Surrogate-model predictions

We ran ML-r2SCAN+rVV10 on a film of Hf(10-11) [P6_3/mmc] on ScGe2(021) [Cmcm] and found that its work of separation is 3.39 J/m². When the Ag(001)/baddeleyite-structured ZrO2(001) interface is calculated with ML-r2SCAN+rVV10 (remark: this method failed a lab check: a work of adhesion's change between two substrates), the work of separation is 0.8 J/m². We ran ML-r2SCAN+rVV10 on the NiAl(110)/MgTiO3(10−14) interface (remark: this method failed a lab check: a work of adhesion's change between two substrates) and found that its work of separation is 1.19 J/m². When Pbcn V2C(010) on P42/mnm RuO2(100) is calculated with ML-r2SCAN+rVV10, the work of separation is 4.93 J/m². We ran ML-r2SCAN+rVV10 on a film of YGe(001) [Cmcm] on Li2S(110) [Fm-3m] (remark: this method failed a lab check: work of separation) and found that its work of separation is 0.95 J/m². We ran ML-r2SCAN+rVV10 on a film of ScSi(111) [Cmcm] on Sr3SnO(100) [Pm-3m] and found that its work of separation is 1.34 J/m². We ran ML-r2SCAN+rVV10 on a film of RuO2(101) [P4_2/mnm] on VB(010) [Cmcm] and found that its work of separation is 4.59 J/m². When a film of Pa(110) [I4/mmm] on CaHBr(001) [P4/nmm] is calculated with ML-r2SCAN+rVV10 (remark: this method failed a lab check: work of separation), the work of separation is 0.38 J/m². When Fm-3m Ir(100) on Pm-3m TbHg(111) is calculated with ML-r2SCAN+rVV10, the work of separation is 4.45 J/m². We ran ML-r2SCAN+rVV10 on Sr(001) on Ta2C(01−11) (anti-CdI2 structure) (remark: this method has passed no lab check, and failed one on pairs that react) and found that its work of separation is 1.64 J/m². When a film of W5Si3(100) [I4/mcm] on MoP2(010) [Cmc2_1] is calculated with ML-r2SCAN+rVV10, the work of separation is 2.16 J/m². When a film of Ge3N4(10-10) [P31c] on InAs(110) [F-43m] is calculated with ML-r2SCAN+rVV10, the work of separation is 1.22 J/m². When a film of CaO2(001) [I4/mmm] on LaSF(001) [P4/nmm] is calculated with ML-r2SCAN+rVV10, the work of separation is 0.42 J/m². When a film of W5Si3(110) [I4/mcm] on PrPt2(110) [Fd-3m] is calculated with ML-r2SCAN+rVV10, the work of separation is 3.72 J/m². We ran ML-r2SCAN+rVV10 on a film of PdCoO2(01-12) [R-3m] on Ni(110) [Fm-3m] and found that its work of separation is 2.69 J/m². When Ce(111) on MgTiO3(0001) (ilmenite structure) is calculated with ML-r2SCAN+rVV10 (remark: this method failed a lab check: a work of adhesion's change between two substrates), the work of separation is 1.7 J/m². We ran ML-r2SCAN+rVV10 on a film of PtCoO2(01-12) [R-3m] on LaS(100) [Fm-3m] and found that its work of separation is 2.6 J/m². When a film of InP(100) [F-43m] on BaTiO3(100) [P4mm] is calculated with ML-r2SCAN+rVV10, the work of separation is 1.22 J/m². We ran ML-r2SCAN+rVV10 on a film of GaAs(110) [F-43m] on PbF2(110) [Fm-3m] and found that its work of separation is 0.86 J/m². When the V(110)/MoSi2(001) interface is calculated with ML-r2SCAN+rVV10 (remark: this method has passed no lab check, and failed one on pairs that react), the work of separation is 4.83 J/m². When R-3m RbHoS2(0001) on Fm-3m TbN(100) is calculated with ML-r2SCAN+rVV10, the work of separation is 0.37 J/m². We ran ML-r2SCAN+rVV10 on a film of LaMg(111) [Pm-3m] on MnPd(001) [P4/mmm] and found that its work of separation is 2.58 J/m². When a film of MoO2(100) [P4_2/mnm] on Nb5Si3(101) [I4/mcm] is calculated with ML-r2SCAN+rVV10, the work of separation is 2.59 J/m². We ran ML-r2SCAN+rVV10 on P63/mmc MnAs(10-10) on Pm-3m SrTiO3(110) (remark: this method failed a lab check: work of separation) and found that its work of separation is 1.22 J/m². When a film of ScPt3(110) [Pm-3m] on TiAl3(001) [I4/mmm] is calculated with ML-r2SCAN+rVV10, the work of separation is 5.06 J/m². We ran ML-r2SCAN+rVV10 on a film of ZrSi2(021) [Cmcm] on CaF2(110) [Fm-3m] (remark: this method failed a lab check: work of separation) and found that its work of separation is 0.37 J/m². When P-3m1 PtSe2(0001) on P3121 Se(10-10) is calculated with ML-r2SCAN+rVV10 (remark: this method failed a lab check: work of separation), the work of separation is 0.29 J/m². We ran ML-r2SCAN+rVV10 on a film of NbRh3(100) [Pm-3m] on GaAs(110) [F-43m] (remark: this method failed a lab check: work of separation) and found that its work of separation is 2.97 J/m². When Pm-3m LaCd(110) on I4/mcm TlInSe2(110) is calculated with ML-r2SCAN+rVV10 (remark: this method failed a lab check: work of separation), the work of separation is 1.86 J/m². When P6/mmm YB2(11-20) on P213 ZrOS(110) is calculated with ML-r2SCAN+rVV10 (remark: this method failed a lab check: work of separation), the work of separation is 2.37 J/m². We ran ML-r2SCAN+rVV10 on I4/mmm MoSi2(101) on Pnma BaSi2O5(100) (remark: this method failed a lab check: work of separation) and found that its work of separation is 0.33 J/m². We ran ML-r2SCAN+rVV10 on P6/mmm NbAu2(10-10) on R-3m Bi2Se3(0001) (remark: this method failed a lab check: work of separation) and found that its work of separation is 2 J/m².